These calculated values have been blurred a little, so none is exact.

For reference, the approximate HSE charge-state transition level (-/0) under the CBM for a defect pair of a beryllium atom occupying a gallium lattice site and a manganese atom occupying a gallium lattice site in alpha-GaN is about 1.70 eV.
If you need the charge-state transition level (2-/0) under the CBM for P on Ge's site next to Y on Ge's site in alpha-quartz GeO2 (P3121) (remark: the host may rearrange around P_Ge–Y_Ge(-2); at or just beyond a band edge in HSE06), approximate PBE0 gives about 0.1 eV.
The value we adopt for the approximate HSE donor ionization energy (0/+) of a defect pair of a calcium atom occupying a gallium lattice site and a cadmium atom occupying a gallium lattice site in hexagonal GaN is 3.14 eV.
Q: What is the approximate HSE charge-state transition level (4-/2-) under the CBM for a defect pair of a silicon-on-hafnium antisite and a silicon-on-hafnium antisite in HfSiO4 (I4_1/amd) (remark: some electrons of Si_Hf–Si_Hf(-4) may be the host's own; Si_Hf–Si_Hf(-4) may not be converged)? A: 0.91 eV.
According to approximate HSE, the donor ionization energy (0/+) for Ca on Ga's site next to Hf on Ga's site in beta-Ga2O3 (C2/m) equals 3.8 eV.
